Surrogate-model predictions

Q: What does ML-DFT (r2SCAN) give for diffusion of the Mg$_{\mathrm{Si}}$-Va$_{\mathrm{Si}}$ complex in cobalt disilicide (Fm$\bar{3}$m) (fluorite-type)?
A: The migration barrier is 2.06 eV.

Task: estimate the ML-estimated hybrid DFT (HSE06) result for a pair made of substitutional cadmium on the silicon site and substitutional carbon on the silicon site (Cd$_{\mathrm{Si}}$–C$_{\mathrm{Si}}$) in low quartz (silicon(IV) oxide) (remark: shallow levels aren't counted).
Answer: (−/2−) CTL above the VBM 3.19 eV

Q: What does estimated hybrid DFT (HSE06) give for interstitial Co next to interstitial Na in 4H-SiC (P63mc)?
A: The pair binding energy (energy released on pairing) for Co$_{\mathrm{i}}^{2+}$ + Na$_{\mathrm{i}}^{+}$ -> (Co$_{\mathrm{i}}$–Na$_{\mathrm{i}}$)$^{3+}$ is -0.71 eV.

Q: What does ML-estimated hybrid DFT (HSE06) give for a pair made of a vacant nitrogen site and substitutional hafnium on the gallium site (Va$_{\mathrm{N}}$–Hf$_{\mathrm{Ga}}$) in wurtzite gallium mononitride?
A: The pair binding energy (energy released on pairing) for neutral defects is 1.17 eV.

Task: estimate the estimated hybrid DFT (HSE06) result for diffusion of interstitial cobalt in yttrium(III) fluoride (Pnma) (orthorhombic, charge state +3).
Answer: migration barrier 2.02 eV

Q: What does surrogate hybrid DFT (HSE06) give for a pair made of an interstitial chlorine atom and substitutional scandium on the zirconium site (Cl$_{\mathrm{i}}$–Sc$_{\mathrm{Zr}}$) in m-zirconium(IV) oxide (remark: shallow levels aren't counted)?
A: The (−/2−) CTL above the VBM is 3.81 eV.

Q: What does surrogate hybrid DFT (HSE06) give for B on Hf's site next to interstitial Na in monoclinic HfO2 (P21/c)?
A: The pair binding energy (energy released on pairing) for B$_{\mathrm{Hf}}^{0}$ + Na$_{\mathrm{i}}^{+}$ -> (B$_{\mathrm{Hf}}$–Na$_{\mathrm{i}}$)$^{+}$ is 1.22 eV.

Task: estimate the surrogate hybrid DFT (HSE06) result for a pair made of an interstitial iron atom and an interstitial iron atom (Fe$_{\mathrm{i}}$–Fe$_{\mathrm{i}}$) in diamond cubic elemental silicon.
Answer: pair binding energy (energy released on pairing) for Fe$_{\mathrm{i}}^{0}$ + Fe$_{\mathrm{i}}^{+}$ -> (Fe$_{\mathrm{i}}$–Fe$_{\mathrm{i}}$)$^{+}$ 0.34 eV